| Crystal | Symmetry | System | Functional | Remark | Result |
|---|---|---|---|---|---|
| Mo2N(100)/Zn(0001) interface | - | - | ML-r2SCAN+rVV10 | this method failed a lab check | work of separation 2.21 J/m² |
| Al6Ba6LiAsO18 | R-3, #148 | - | ML-r2SCAN meta-GGA | - | shear modulus 43.4 GPa |
| ZrN(110)/CuZn(110) interface | - | - | ML-r2SCAN+rVV10 | this method failed a lab check | work of separation 2.75 J/m² |
| PbF2(110)/RuAl(110) interface | - | - | ML-r2SCAN+rVV10 with HSE06 band edges | - | Φ_Bn 2.30 eV |
| Ni5In2 | Ibam | (120) surface | ML-r2SCAN meta-GGA | - | E_vac − E_F 4.49 eV |
| amorphous In-Zn-Ge-O (cation ratio In:Zn:Ge = 64:30:6) | - | - | ML-r2SCAN meta-GGA | a learned potential made the glass | ε_s 15.0 |
| Pt(111) on Y2Si2O7(111) (thortveitite structure) | - | - | ML-r2SCAN+rVV10 with HSE06 band edges | - | Φ_Bn 3.35 eV |
| cubic GaSb(110) with a hexagonal TaS2(0001) overlayer | - | - | ML-r2SCAN+rVV10 with HSE06 band edges | this method failed a lab check | Φ_Bn 0.66 eV |